Machine-learning estimates, not calculations

| formula | symmetry | case | functional | remark | result |
|---|---|---|---|---|---|
| monoclinic HfO2 | - | complex of substitutional Al on the Hf site and the O_i defect at nearest-neighbour separation | ML-estimated HSE06 | shallow levels aren't counted | transition level above valence band (+1/0) 1.38 eV |
| monoclinic ZrO2 | - | nearest-neighbour pair of F on the O sublattice and Zn occupying one Zr site | ML-HSE06 | shallow levels aren't counted | +1/-1 charge-state transition energy above the VBM 0.97 eV |
| beta-Si3N4 | P63/m | substitutional La on the Si sublattice next to a V_Si vacancy | ML-estimated HSE06 | shallow levels aren't counted | transition level above valence band (+1/0) 0.89 eV |
| HfZrO4 | Pc | Sr substituting for Hf next to W in place of one Hf atom, an ordered alloy | ML-estimated HSE06 | shallow levels aren't counted | +2/0 ionization level above the VBM 0.9 eV |
| 2H-WSe2 | - | complex of substitutional O on the Se site and Ga occupying one Se site at nearest-neighbour separation | ML-HSE06 | shallow levels aren't counted | +1/0 level relative to the VBM 0.1 eV |
| ceria (CeO2) | Fm-3m | interstitial beryllium beside silicon on the oxygen site | ML-predicted HSE06 | shallow levels aren't counted | +4/+2 level, VBM-referenced 1.88 eV |
| wurtzite GaN | P63mc | single Hf atom replacing Ga with the Ga vacancy as its nearest neighbour | ML-predicted HSE06 | shallow levels aren't counted | +1/0 level relative to the VBM 0.79 eV |
| beta-gallium(III) oxide | - | vanadium interstitial defect adjacent to a Mg-for-Ga substitution | ML-estimated HSE06 | shallow levels aren't counted | transition level ε(+1/0) measured from the VBM 3.62 eV |
| zinc-blende InP | - | P substituting for In paired with substitutional Sb on the In sublattice | ML-HSE06 | shallow levels aren't counted | (+2/+1) level measured from the valence band maximum 0.94 eV |
| cubic Y2O3 | Ia-3 | C_Y-Ca_Y pair | ML-HSE06 | shallow levels aren't counted | thermodynamic -2/-4 level above the valence band 4.92 eV |
| w-AlN | - | substitutional Li on the Al site in the first coordination shell of a single N interstitial | estimated HSE06 | shallow levels aren't counted | location of ε(-2/-3) above the valence band edge 4.35 eV |
| quartz-type GeO2 | - | S substituting for O beside substitutional S on the O sublattice | estimated HSE06 | shallow levels aren't counted | location of ε(+2/+1) above the valence band edge 2.11 eV |
| hexagonal BN | - | O substituting for N next to a Ta_B substitution | ML-HSE06 | shallow levels aren't counted | thermodynamic charge transition level (-1/-2) from the valence band 5.55 eV |
| 4H-SiC | - | Be atom occupying a Si site next to W on the C site | ML-predicted HSE06 | shallow levels aren't counted | location of ε(+1/0) above the valence band edge 0.12 eV |
| InGaZnO4 | P2/m | interstitial K atom adjacent to an interstitial O atom, an ordered alloy | ML-HSE06 | shallow levels aren't counted | ε(+2/+1) − E_V 0.27 eV |
| elemental silicon | - | F in an interstitial position complexed with a substitutional vanadium atom | ML-HSE06 hybrid DFT | shallow levels aren't counted | (0/−) defect level above the top of the valence band 1.09 eV |
| cubic diamond (C) | - | Cu on C's site next to interstitial Li | ML-HSE06 | shallow levels aren't counted | transition level above valence band (0/-1) 2.39 eV |
| anatase TiO₂ | - | vanadium in an interstitial position next to a Fe dopant on a Ti site | surrogate HSE06 hybrid DFT | shallow levels aren't counted | transition level ε(1-/2-) measured from the VBM 3.61 eV |
| alpha-Al2O3 | R-3c | Ga on O's site next to W on Al's site | ML-HSE06 | shallow levels aren't counted | transition level above valence band (+6/+5) 1.62 eV |
| wurtzite BeO | P63mc | La at a Be site next to a Co interstitial | estimated HSE06 | shallow levels aren't counted | ε(+1/0) referenced to the valence band edge 6.48 eV |
| In0.5Ga0.5As, with In and Ga in alternate (001) planes (the real alloy is mostly random) | - | one As atom in an interstitial position and a single W atom replacing In on neighbouring sites | ML-predicted HSE06 | shallow levels aren't counted | ε(+2/+1) above the valence band maximum 0.43 eV |
| α-quartz SiO2 | - | N at a site normally held by O directly beside Cr at an interstitial site | ML-HSE06 | shallow levels aren't counted | 0/-1 level relative to the VBM 6.32 eV |
| SiGe, ordered as zinc blende (the real alloy is random) | - | S atom occupying a Ge site next to a V_Si vacancy | estimated HSE06 | shallow levels aren't counted | (+1/0) level measured from the valence band maximum 0.19 eV |
| bixbyite In2O3 | Ia-3 | Ca_In-V_O complex | ML-HSE06 | shallow levels aren't counted | (+2/+1) level measured from the valence band maximum 0.07 eV |
| antiferrodistortive SrTiO3 | - | Cu replacing a Ti atom paired with interstitial Na | estimated HSE06 | shallow levels aren't counted | ε(0/-1) − E_V 1.32 eV |
| orthorhombic Si2N2O | - | O on N's site next to Ta on Si's site | ML-estimated HSE06 | shallow levels aren't counted | position of the +1/0 level above the VBM 3.21 eV |
| A-type La2O3 | - | N_O-F_i pair | ML-estimated HSE06 | shallow levels aren't counted | transition level above valence band (+4/+3) 1.44 eV |
| zinc-blende ZnS | F-43m | Li on Zn's site next to O on S's site | surrogate HSE06 | shallow levels aren't counted | transition level above valence band (0/-1) 0.63 eV |
| cubic Sc2O3 | Ia-3 | lutetium in place of one scandium atom next to an extra, interstitial nitrogen atom | surrogate HSE06 | shallow levels aren't counted | transition level above valence band (+3/+2) 0.64 eV |
| zinc-blende AlAs | F-43m | Si on Al's site next to interstitial Ni | ML-HSE06 | shallow levels aren't counted | +2/+1 ionization level above the VBM 0.07 eV |
| germanium | - | boron replacing a germanium atom paired with a manganese atom at an interstitial site | ML-HSE06 | shallow levels aren't counted | +1/0 level, VBM-referenced 0.47 eV |
| bulk 2H-WS2 | - | nearest-neighbour pair of Al at a site normally held by W and O at an interstitial site | ML-HSE06 | shallow levels aren't counted | E(0/-1) − E_VBM 0.07 eV |